Neural-network predictions for real and hypothetical materials:

bilayer V2Te2O7F2 | ML-r2SCAN+rVV10 (remark: this method failed a lab check) | interfacial work of separation 0.79 J m-2